Estimates, from a fitted model

# ML-estimated band gap [eV]; ML-estimated zero-frequency dielectric constant
Na0.2K0.8F | 10.3 5.7
SnTe0.25S0.75 | 0.8 46.3
GaN0.97P0.03 | 3.2 9.9
Cd0.5Mg0.5S | 3.5 7.6
Cd0.9Mg0.1O | 2.7 15.6
SrZrS0.3Se2.7 | 1.4 44.8
La0.08Nd0.92In3S6 | 1.2 22.4
AgBi5S8 | 0.8 60
Tl6CuW2O10 | 2.2 19.0
KCeZnSe3 | 2.3 10.2
Rb2Gd2MgZn2Te7 | 2.0 12.1
SrSiAg2Se4 | 1.6 12.5
MnCuPtSe3 | 0.64 15.8
La6HgGe2Se12.6Te1.4 | 1.7 17.1
GeSe0.8S0.2 | 1.2 22.0
YBrGe4 | 1.0 18.4
Mo9N26 | 1.7 11.2
SiMn2O2 | 2.2 14.2
Cs2LiBiCl6 | 3.5 12.7
Al2GeS3 | 2.4 13.3
LaSrAsO | 1.6 21.5
Bi2Te2O | 0.34 114
BaSiHgSe4 | 2.7 12.3
ScC3N3 | 5.2 6.0
Mn0.97Ge0.03Te | 1.7 21.4
NdRbPt3S8 | 1.4 11.9
Mg3Al3InSb2P4 | 1.3 14.7
Ca1.6Sr0.4PbO4 | 2.8 15.9
NaPS2 | 2.6 10.6
K2Nd2Pt3O10 | 1.7 13.5
ZnAlPS | 2.9 9.3
Ba4MgSe5 (I4/mmm, no. 139) | 3.0 12.3